Within ML-r2SCAN, AgAlBi$_{3}$K$_{3}$O$_{2}$S$_{6}$ (space group C2) (at 300 kelvin) is found to have a frequency below which heat is carried (50%) of 26.0 cm-1.
Within ML-r2SCAN, Co$_{3}$Li$_{3}$NbSn$_{5}$V (space group Cmcm) is found to have a cohesive energy with spin-orbit coupling of 3.60 eV/atom.